Estimated by a model fitted to DFT

monoclinic HfO2, silver atom occupying a hafnium site paired with a Ti_Hf substitution; estimated HSE06 (remark: shallow levels aren't counted); +1/0 ionization level above the VBM: 0.48 eV
zinc-blende ZnSe, Sn on Zn's site next to interstitial F; estimated HSE06; binding energy (positive if they attract) (Sn_Zn(+2) + F_i(-1) → Sn_Zn–F_i(+1)): 1.01 eV